Estimates for ideal, clean interfaces

## ilmenite-type ZnTiO3(10−14) with a La(001) overlayer
estimated r²SCAN+rVV10 results
remark: this method failed a lab check: a work of adhesion's change between two substrates
interfacial cleavage energy: 2.03 J/m²

## YH2(111) on Cu3Sn(001)
estimated r²SCAN+rVV10 results
work of separation (WoS): 1.56 J/m²

## P21/m TaS3(10-2) on P63/mmc MnTe(10-10)
estimated r²SCAN+rVV10 results
remark: this method failed a lab check: work of separation
work of separation (WoS): 0.3 J/m²

## α-W(100) on PrHg(110)
estimated r²SCAN+rVV10 results
work of separation (WoS): 3.14 J/m²

## P63/mmc Re(0001) on R-3m NaN3(11-20)
estimated r²SCAN+rVV10 results
remark: this method failed a lab check: work of separation
work of separation (WoS): 0.7 J/m²

## rutile-type MgF2(100) with a Nb(110) overlayer
estimated r²SCAN+rVV10 results
remark: this method failed a lab check: a work of adhesion's change between two substrates
interfacial cleavage energy: 0.65 J/m²

## Hf(0001) on TaB2(0001)
estimated r²SCAN+rVV10 results
work of separation (WoS): 7.75 J/m²

## tetragonal ZrO2(001) on SiO2(001) [I-42d]
estimated r²SCAN+rVV10 results
work of separation (WoS): 2.89 J/m²

## CuS2(100) on Sn(110)
estimated r²SCAN+rVV10 results
work of separation (WoS): 0.74 J/m²

## RbLuS2(0001) on Pd3P2S8(0001)
estimated r²SCAN+rVV10 results
work of separation (WoS): 0.41 J/m²

## Fm-3m Pd(111) on C2/c Al2Ge2O7(11-1)
estimated r²SCAN+rVV10 results
remark: this method failed a lab check: work of separation
work of separation (WoS): 1.05 J/m²

## Fm-3m Ca(110) on I4/mcm Ta2B(101)
estimated r²SCAN+rVV10 results
work of separation (WoS): 2.21 J/m²

## F-43m AlAs(110) on R-3m NaLuS2(0001)
estimated r²SCAN+rVV10 results
work of separation (WoS): 0.3 J/m²

## Pm-3m TiRe(100) on P63/mmc WSe2(0001)
estimated r²SCAN+rVV10 results
remark: this method failed a lab check: work of separation
work of separation (WoS): 1.25 J/m²

## YAg(110) on Lu2Ti2O7(110)
estimated r²SCAN+rVV10 results
remark: this method failed a lab check: work of separation
work of separation (WoS): 1.85 J/m²

## NiB(111) on Cr2AlC(0001)
estimated r²SCAN+rVV10 results
work of separation (WoS): 5.19 J/m²

## PbBr2(001) on Ga2Te5(100)
estimated r²SCAN+rVV10 results
work of separation (WoS): 0.24 J/m²

## P63/mmc Ho(10-11) on P-3m1 Ni2In3(01-11)
estimated r²SCAN+rVV10 results
work of separation (WoS): 2.66 J/m²

## CuAu3(110) on CuAlSe2(110)
estimated r²SCAN+rVV10 results
remark: this method failed a lab check: work of separation
work of separation (WoS): 1.39 J/m²

## monoclinic Al2O3(100) on Cu2ZnSnSe4(100)
estimated r²SCAN+rVV10 results
work of separation (WoS): 0.2 J/m²

## Ba2ZrO4(001) on K2Te(111)
estimated r²SCAN+rVV10 results
work of separation (WoS): 0.31 J/m²

## Pm-3m TbZn(110) on Fm-3m LaTe(100)
estimated r²SCAN+rVV10 results
work of separation (WoS): 1.33 J/m²

## ScRh3(100) on Cs2TeBr6(100)
estimated r²SCAN+rVV10 results
remark: this method failed a lab check: work of separation
work of separation (WoS): 0.54 J/m²

## PtTe2(0001) on Ti2O(01-11)
estimated r²SCAN+rVV10 results
work of separation (WoS): 1.6 J/m²

## Ni3C(01-12) on SrSi6N8(100)
estimated r²SCAN+rVV10 results
remark: this method failed a lab check: work of separation
work of separation (WoS): 2.65 J/m²

## CoSi(100) on Ba2Nb5O9(001)
estimated r²SCAN+rVV10 results
work of separation (WoS): 1.86 J/m²

## Nb3Ge(111) on TiAl3(101)
estimated r²SCAN+rVV10 results
work of separation (WoS): 3.82 J/m²

## Ni3Ge(100) on InP(110)
estimated r²SCAN+rVV10 results
remark: this method failed a lab check: work of separation
work of separation (WoS): 3.55 J/m²

## ZrSiS(001) on Mo(100)
estimated r²SCAN+rVV10 results
work of separation (WoS): 2.53 J/m²

## V3S(110) on K(110)
estimated r²SCAN+rVV10 results
work of separation (WoS): 0.79 J/m²

## TiRe(100) on LaBi(100)
estimated r²SCAN+rVV10 results
work of separation (WoS): 2.32 J/m²

## Hf2Si(001) on PtIn2(110)
estimated r²SCAN+rVV10 results
work of separation (WoS): 3.11 J/m²